Estimated by a model fitted to DFT

* silicon ditelluride (01-11) grown on Ti5Te4(110): ML-r²SCAN+rVV10 work of separation (WoS) 0.88 J/m^2
* ditantalum boride (001) grown on scandium monoselenide (100): ML-r²SCAN+rVV10 work of separation (WoS) 1.9 J/m^2
* nickel(100) grown on chromium tetraboride (100): ML-r²SCAN+rVV10 work of separation (WoS) 5.08 J/m^2
* LuRh2(111) grown on beryllium oxide (10-10): ML-r²SCAN+rVV10 (remark: this method failed a lab check: work of separation) work of separation (WoS) 1.84 J/m^2
* Im-3m Ra(100) on Fd-3m Ca2Ta2O7(100): ML-r²SCAN+rVV10 (remark: this method failed a lab check: work of separation) work of separation (WoS) 1.13 J/m^2
* Cmcm NiB(010) on Fd-3m NdMg2(110): ML-r²SCAN+rVV10 work of separation (WoS) 2.71 J/m^2
* dimolybdenum boride (001) grown on cubic tantalum nitride (100): ML-r²SCAN+rVV10 work of separation (WoS) 3.76 J/m^2
* zinc germanium arsenide (101) grown on magnesium fluoride (110): ML-r²SCAN+rVV10 work of separation (WoS) 0.24 J/m^2